Surrogate-model predictions

cubic Fe(100)/hexagonal Pt2Si3(0001) stack
functional: surrogate r2SCAN+rVV10
work of separation (WoS): 3.9 J m⁻²

orthorhombic CrB(111)/tetragonal AgAuF4(110) stack
functional: surrogate r2SCAN+rVV10
remark: this method failed a lab check: work of separation
work of separation (WoS): 1.4 J m⁻²